Values estimated by a neural network for possibly hypothetical materials (not simulated directly)

* monolayer phosphorene on TaS2: ML-r2SCAN+rVV10 with HSE06 band edges (remark: this method failed a lab check) electron Schottky barrier 1.36 eV
* orthorhombic intermetallic Mg₃AlIn(1 3 0) surface (Cmcm): ML-r²SCAN workfunction 3.81 eV
* RbPdThS3 (P21/m): ML-r2SCAN+rVV10 ΔE_f -1.58 eV atom⁻¹
* amorphous Hf1O0.8N0.8 on GaSb: ML-r2SCAN with hybrid band edges (remark: a learned potential made the glass; this method failed a lab check) ΔE_c (Hf₁O₀.₈N₀.₈ relative to GaSb) 1.37 eV
* MgPb on amorphous ZrO2: ML-r²SCAN (remark: a learned potential made the glass; this method failed a lab check) effective gate work function φ_m,eff 3.56 eV
* monoclinic Y₅P₄Se(1 3 1) surface (C2/m): ML-r²SCAN workfunction 3.21 eV
* monoclinic yttrium ruthenium aluminum carbide (Y₂Ru₄Al₃C₃) (C2/c): ML-r²SCAN estimated E_gap 0.00 eV
* orthorhombic aluminum tungsten oxide (Al₂W₃O₁₂) (Pbcn), vanadium atom occupying an Al lattice site: ML-DD-RSH-CAM (remark: further charges may be stable) acceptor ionization energy (−/0) 5.80 eV
* orthorhombic strontium vanadium oxide (SrV₂O₆) (Pnma): ML-r²SCAN ion-clamped dielectric constant 4.37
* tetragonal PtNCl (P4/nmm): ML-r²SCAN m_h* 0.90 m0
* orthorhombic AlO(NO₃) (Pca2₁), temperature: 300: ML-r2SCAN+rVV10 κ_L (avg., isotopically pure, 300 K, r2SCAN-BTE) 1.75 W/(m K)
* TbPr3VSi2B16 (I-43m), (110) surface: ML-r²SCAN γ_surf 2.17 J/m²
* GaAsP (P content 31.25%)/AlAsP (P content 50%) heterojunction (substrate: GaAs(001)): ML-HSE06 with spin–orbit coupling (remark: this method failed a lab check) electron barrier from GaAs₀.₆₈₇₅P₀.₃₁₂₅ into AlAs₀.₅P₀.₅ -0.31 eV
* monoclinic K₂Ba₄Hf₂Ta₂O₁₃ (P2₁): ML-r²SCAN shear modulus 75 GPa
* tetragonal gallium hafnium molybdenum oxide (GaHfMoO₆) (P4₂nm): ML-r2SCAN+U (remark: without LO-TO splitting) highest optical phonon frequency at Γ 832 cm-1
* cubic ordered In₀.₇₅Al₀.₂₅P (P4̄3m), Hᵢ: an ML model of the study of a defect (r2SCAN, against HSE06's band edges) (remark: further charges may be stable) formation energy of the defect with the Fermi level at mid-gap, under growth conditions that favour it 1.81 eV
* FeCu4Al5 (P4/mmm): ML-r²SCAN ΔE_f -0.23 eV atom⁻¹
* RbCeTeSe (R3m): ML-r2SCAN and r2SCAN+rVV10 ion-clamped dielectric constant 5.23
* tetragonal lanthanum hafnium antimonide (LaHfSb) (I4/mmm): ML-r2SCAN+rVV10 bulk modulus B_0 77 GPa
* tetragonal intermetallic Fe₂CoIn(1 1 1) surface (P4/mmm): ML-r²SCAN γ_surf 1.48 J/m²
* rhombohedral nickel iron oxide (Ni₆FeO₇) (R3̄): ML-r2SCAN, quasi-harmonic to first order average linear CTE at 300 K (r2SCAN) 9.9 ppm/°C
* monoclinic copper aluminum manganese oxide (Cu₃Al₂MnO₆) (C2/m), (2 0 3̄)-oriented surface: an ML model of the study of adsorption in HSE06 (starting from r2SCAN's structures) HSE06 adsorption energy of CO -0.58 eV
* monoclinic potassium yttrium copper selenide (K₂Y₄Cu₄Se₉) (C2/m): ML-r²SCAN electron band mass 0.64 m0
* glassy Ge₃Te₃₇Se₆₀ (at.%): ML-r2SCAN+rVV10 (remark: a learned potential made the glass) E 15.4 GPa
* Bi (C2/m), dilute Ba solute: ML-r2SCAN+rVV10 enthalpy of dissolution of the solute from its elemental form -1.81 eV
* N-doped Cu at 400 K: ML-r²SCAN grain boundary segregation free energy -0.68 eV
* amorphous Al48Sb39Sc9Y4 oxynitride with 30% N: an ML model of a learned potential dens. 4.35 g/cm3
* rhombohedral thallium praseodymium telluride (TlPrTe₂) (R3̄m): ML-r2SCAN+rVV10 m_h* 0.230 m0
* monoclinic copper oxide (Cu₆O₅) (C2/m): ML-GGA-PBEsol shear modulus 21.5 GPa
* monoclinic Sb₃Te₃AsS₃ (P2₁/m), Sb_Te: ML-HSE (remark: further charges may be stable) acceptor ionization energy (−/0) 0.06 eV
* orthorhombic intermetallic TiMo₂Zn₂(0 1 0) surface (Cmcm): ML-r²SCAN workfunction 4.41 eV
* N-terminated diamond(110)/Ni₃Ge interface: ML-r²SCAN interface energy per unit area 5.07 J/m²